Machine-learning estimates, not calculations

We ran ML-predicted HSE06 on Y in place of one Zr atom beside a Te atom occupying an O site in baddeleyite (ZrO2) (remark: shallow levels aren't counted) and found that its energy of the +5/+3 transition above the valence band top is 0.87 eV. When a nearest-neighbor pair of a beryllium atom at an interstitial site and carbon replacing an oxygen atom in alpha-Al2O3 [R-3c] is calculated with ML-HSE06 (remark: shallow levels aren't counted), the +8/+6 thermodynamic level (from VBM) is 0.65 eV. We ran estimated HSE06 on the 1NN complex of one Nb atom in place of a host Hf atom with the Nb_Hf substitutional defect in monoclinic HfO2 (remark: shallow levels aren't counted) and found that its 0/-1 thermodynamic level (from VBM) is 4.45 eV.